ML estimates for materials that may not exist

With ML-r²SCAN+rVV10 with HSE06 band edges, we obtain for the point defect Be(i) in Tl2Te5 in P6222 (at the defect's most favorable μ limit) (remark: further charges may be stable) a defect formation enthalpy with the Fermi energy at midgap of 1.2 eV.

With ML-r²SCAN with HSE06 band edges, we obtain for B on Mg's site in HfMg4Ge3B8O24 in Imm2 (in the growth that favours it most) (remark: further charges may be stable) a defect formation enthalpy with the Fermi energy at midgap of 1.5 eV.

With ML-r²SCAN with HSE06 band edges, we obtain for the point defect V(Ca) in CaIn2S4 in Cccm (at the defect's most favorable μ limit) (remark: further charges may be stable) a defect formation enthalpy with the Fermi energy at midgap of 1.2 eV.

With ML-r²SCAN with HSE06 band edges, we obtain for the point defect N(O) in Al2MoO6 in P42/mnm (at the defect's most favorable μ limit) (remark: further charges may be stable) a defect formation enthalpy with the Fermi energy at midgap of 3.6 eV.

With ML-r²SCAN with HSE06 band edges, we obtain for the point defect Sb(P) in SbO(PO4) in P212121 (at the defect's most favorable μ limit) (remark: further charges may be stable) a defect formation enthalpy with the Fermi energy at midgap of 1.4 eV.

Calculations on the point defect H(i) in ZnAlAsSe in R3m (at the defect's most favorable μ limit) with ML-r²SCAN with HSE06 band edges (remark: further charges may be stable) yield a defect formation enthalpy with the Fermi energy at midgap of 2.0 eV.

With an ML model of the study of a defect (r²SCAN, against HSE06's band edges), we obtain for the point defect H(i) in MgSiO3 in P21/c (remark: further charges may be stable) a defect formation energy E_f (E_F at midgap, most favorable chemical potentials) of 1.3 eV.

Calculations on the point defect B(Sn) in Ba4Hf3SnO12 in P-1 (at the defect's most favorable μ limit) with ML-r²SCAN with HSE06 band edges (remark: further charges may be stable) yield a defect formation enthalpy with the Fermi energy at midgap of 1.0 eV.